- hexagonal HfB₂(101̄1)/trigonal BiPO₄(0001) stack: ML-r²SCAN+rVV10 with HSE06 band edges (remark: this method failed a lab check) electron barrier height 2.01 eV
- C₁₈H₂₁O₆P [P1, #1]: ML-r²SCAN high-frequency dielectric constant ε_∞ 2.63
- ErFSe (100) surface [P4/nmm, #129], from the bulk band edges: ML-r²SCAN (remark: 4f levels left out) ionization potential 5.43 eV
- C₃H₆ON₂ (331) surface [Fm3̄m, #225]: ML-r²SCAN surface energy σ 0.11 J m⁻²
- Bi2Cu2O5 [Pbam]: ML-PBEsol+U static k value 22.4
- CaCd₇Mg₈S₁₄Te₂ [R3m, #160]: ML-r²SCAN+rVV10 (remark: without LO-TO splitting) ω_max(Γ) 382 1/cm
- Cd₀.₃₇₅Mg₀.₆₂₅S₀.₁₈₇₅Te₀.₈₁₂₅/Hg₀.₁₂₅Cd₀.₈₇₅Se₀.₀₆₂₅Te₀.₉₃₇₅ heterostructure grown on CdS(001): ML-HSE06+SOC (remark: this method failed a lab check) VBM of the first layer relative to the second layer -0.63 eV
- B₂MnNi₇O₁₆Pr₂ [I4̄m2, #119]: ML-r²SCAN+U G 85 GPa